tetragonal Sc20AlGa3Cu16 [#123]
functional: ML-r2SCAN meta-GGA
Poisson's ratio ν: 0.290

orthorhombic NiPd3Sn2 [#72]
functional: ML-r2SCAN meta-GGA
Poisson's ratio ν: 0.373

RaAs2S4 [P1]
functional: ML-r2SCAN+rVV10
Poisson's ratio ν: 0.309

orthorhombic Sr3Mg4Pb [#63]
functional: ML-r2SCAN meta-GGA
Poisson's ratio ν: 0.241

cubic AuRh5Se8 [#216]
functional: ML-r2SCAN meta-GGA
Poisson's ratio ν: 0.396

orthorhombic Sc6PtAg5 [#65]
functional: ML-r2SCAN meta-GGA
Poisson's ratio ν: 0.336

monoclinic Ti3OsIr [#12]
functional: ML-r2SCAN meta-GGA
Poisson's ratio ν: 0.284

orthorhombic Ca6In5Ag [#65]
functional: ML-r2SCAN meta-GGA
Poisson's ratio ν: 0.270